Estimated by a model fitted to DFT

According to ML-estimated r2SCAN+rVV10, TiSb2 (101) covered by Nb2Se (001) has a work of separation of 1.2 J/m^2.
According to ML-estimated r2SCAN+rVV10, YGa2 (11-20) covered by Re (0001) has a work of separation of 3.6 J/m^2.
According to ML-estimated r2SCAN+rVV10, Er (0001) covered by TaAs2 (10-1) has a work of separation of 3 J/m^2.
According to ML-estimated r2SCAN+rVV10, P4/mmm TaRu(101) on R-3c LaCuO3(11-20) has a work of separation of 5.4 J/m^2.
According to ML-estimated r2SCAN+rVV10, TaN (10-11) [P-62m] covered by Pt3Si (10-1) has a work of separation of 3.1 J/m^2.
At the ML-estimated r2SCAN+rVV10 level, the Al-terminated Nb2AlC (0001)/Li (110) interface (remark: this method has passed no lab check, and failed one on pairs that react) shows a work of separation of 2.1 J/m^2.
According to ML-estimated r2SCAN+rVV10, K2S3 (100) covered by Sr2GeSe4 (010) has a work of separation of 0.8 J/m^2.
At the ML-estimated r2SCAN+rVV10 level, In (110) covered by ThGe (100) shows a work of separation of 1.3 J/m^2.
At the ML-estimated r2SCAN+rVV10 level, Zr5Al3C (0001) covered by TaSi2 (0001) shows a work of separation of 3.8 J/m^2.
At the ML-estimated r2SCAN+rVV10 level, LiTl (110) covered by Cu (100) shows a work of separation of 2.1 J/m^2.
At the ML-estimated r2SCAN+rVV10 level, trigonal La2O3 (01-11) covered by BaZnOS (011) shows a work of separation of 0.9 J/m^2.
According to ML-estimated r2SCAN+rVV10, BaZnO2 (01-12) covered by Zn2SnO4 (001) [spinel (100)] has a work of separation of 1.9 J/m^2.